# A fitted model's guesses

ML-DFT-HSE06 gives Mn<sub>6</sub>Sr<sub>12</sub>O<sub>23</sub> in P4<sub>1</sub>, #76 an estimated band gap of 2.48 eV.
ML-r²SCAN+rVV10 predicts that Cl<sub>22</sub>H<sub>12</sub>O<sub>2</sub> in P1, #1 has a mean electron mass of 11.4 electron masses.
ML-DFT-r2SCAN gives C and Ti on each other's sites in Ti18BC15 in C2/m (charge: 0) an energy to exchange two nearby atoms of 11.74 eV.
ML-DFT-HSE06 predicts that a (110)-oriented PbO surface in Pmn2<sub>1</sub>, #31 (from the bulk band edges) has an ionization potential of 5.26 eV.
ML-DFT-r2SCAN predicts that a (101)-oriented FeB-type CuLa surface has an adsorption energy of OH by r2SCAN of -2.47 eV.
ML-r²SCAN+rVV10 with HSE06 band edges gives a PdTe<sub>2</sub> contact to monolayer Sb<sub>2</sub>Te<sub>3</sub> (remark: this method failed a lab check) an electron barrier of 0.10 eV.
ML-DFT-r2SCAN gives a (010)-oriented Ba<sub>5</sub>Ca<sub>7</sub>Te<sub>6</sub>Pd<sub>2</sub> surface in C2, #5 a work function of 2.50 eV.
ML-DFT-r2SCAN gives In<sub>3</sub>NbCa<sub>2</sub> in Pmm2, #25 an estimated band gap of 0.00 eV.
ML-DFT-r2SCAN gives Ag<sub>4</sub>Cu in Fm-3m, #225 a plasma frequency of 8.89 eV.
ML-r²SCAN+D3 gives GeSiSe glass (atomic ratio Ge:Si:Se = 25:13:62) (remark: a learned potential made the glass) an estimated gap without tail states of 1.84 eV.
ML-r²SCAN with HSE06's shift predicts that AgGeSiTe glass (atomic ratio Ag:Ge:Si:Te = 12:48:20:20) (remark: a learned potential made the glass; this method failed a lab check) has an estimated Tauc gap of 0.31 eV.
ML-r²SCAN with HSE06's shift gives amorphous As13Ge8Se79 (remark: a learned potential made the glass; this method failed a lab check) an estimated Tauc gap of 1.61 eV.